Estimates for ideal, clean interfaces

{"formula": "cubic lead selenide (111)/monoclinic magnesium metagermanate (11-1) stack", "xc": "ML-r²SCAN+rVV10", "work of separation per unit area [J/m²]": 0.96}
{"formula": "hexagonal tantalum disilicide (10-11)/C40 tantalum digermanide (10-11) stack", "xc": "ML-r²SCAN+rVV10", "work of separation per unit area [J/m²]": 3.94}
{"formula": "cubic aluminum phosphide (100)/cubic gallium arsenide (110) stack", "xc": "ML-r²SCAN+rVV10", "work of separation per unit area [J/m²]": 1.03}
{"formula": "cubic yttrium phosphide (100)/tetragonal krypton difluoride (101) stack", "xc": "ML-r²SCAN+rVV10", "remark": "this method failed a lab check: work of separation", "work of separation per unit area [J/m²]": 4.4}
{"formula": "Pnma Ir2Si(001) on Fd-3m LaNi2(100)", "xc": "ML-r²SCAN+rVV10", "work of separation per unit area [J/m²]": 3.51}
{"formula": "cubic YMg(100)/B2 ErMg(110) stack", "xc": "ML-r²SCAN+rVV10", "work of separation per unit area [J/m²]": 1.99}
{"formula": "fcc gold(100)/cubic lanthanum antimonide (100) stack", "xc": "ML-r²SCAN+rVV10", "work of separation per unit area [J/m²]": 1.81}
{"formula": "cubic dysprosium dihydride (110)/tetragonal germanium dioxide (110) stack", "xc": "ML-r²SCAN+rVV10", "remark": "this method failed a lab check: work of separation", "work of separation per unit area [J/m²]": 2}
{"formula": "Pm-3m NdZn(110) on I4/mmm Ba2HfS4(110)", "xc": "ML-r²SCAN+rVV10", "remark": "this method failed a lab check: work of separation", "work of separation per unit area [J/m²]": 1.23}
{"formula": "zinc-blende zinc telluride (110)/monoclinic zirconium trisulfide (001) stack", "xc": "ML-r²SCAN+rVV10", "work of separation per unit area [J/m²]": 0.2}
{"formula": "tetragonal Zr3Ge(100)/C15 ScNi2(100) stack", "xc": "ML-r²SCAN+rVV10", "work of separation per unit area [J/m²]": 3.47}
{"formula": "rhombohedral antimony(0001)/cubic MgPd(111) stack", "xc": "ML-r²SCAN+rVV10", "work of separation per unit area [J/m²]": 1.92}
{"formula": "cubic ruthenium aluminide (100)/orthorhombic Zr3AlN(001) stack", "xc": "ML-r²SCAN+rVV10", "work of separation per unit area [J/m²]": 5.61}
{"formula": "P63/mmc Zr2InN(0001) on Fm-3m Pd(111)", "xc": "ML-r²SCAN+rVV10", "work of separation per unit area [J/m²]": 5.36}
{"formula": "cobalt aluminide (110)–Si-terminated pentatungsten trisilicide (110) (W5Si3 type) interface", "xc": "ML-r²SCAN+rVV10", "remark": "this method has passed no lab check, and failed one on pairs that react", "interface separation energy [J/m²]": 3.51}
{"formula": "R-3m PtTe(0001) on F-43m GaP(111)A", "xc": "ML-r²SCAN+rVV10", "remark": "this method failed a lab check: work of separation", "work of separation per unit area [J/m²]": 0.67}
{"formula": "trigonal tantalum hemicarbide (01-11)/α2-Ti3Al(20-21) stack", "xc": "ML-r²SCAN+rVV10", "work of separation per unit area [J/m²]": 4.25}
{"formula": "hexagonal silicon nitride (10-10)/orthorhombic molybdenum trioxide (100) stack", "xc": "ML-r²SCAN+rVV10", "work of separation per unit area [J/m²]": 1.51}
{"formula": "P63/mmc TaS2(0001) on Pnma LaScO3(001)", "xc": "ML-r²SCAN+rVV10", "remark": "this method failed a lab check: work of separation", "work of separation per unit area [J/m²]": 0.7}
{"formula": "hexagonal Pm(0001)/rutile ruthenium dioxide (110) stack", "xc": "ML-r²SCAN+rVV10", "work of separation per unit area [J/m²]": 4.78}
{"formula": "fcc aluminum(100)/tetragonal PZT 50/50 (100) [perovskite (110)] stack", "xc": "ML-r²SCAN+rVV10", "remark": "this method failed a lab check: work of separation", "work of separation per unit area [J/m²]": 1.82}
{"formula": "tetragonal barium titanate (110)/monoclinic bismuth vanadate (11-1) stack", "xc": "ML-r²SCAN+rVV10", "work of separation per unit area [J/m²]": 0.79}
{"formula": "tetragonal Ti5Se4(110)/orthorhombic palladium monogermanide (101) stack", "xc": "ML-r²SCAN+rVV10", "work of separation per unit area [J/m²]": 1.5}
{"formula": "cubic strontium sulfide (100)/pyrite-type ruthenium diselenide (100) stack", "xc": "ML-r²SCAN+rVV10", "work of separation per unit area [J/m²]": 0.67}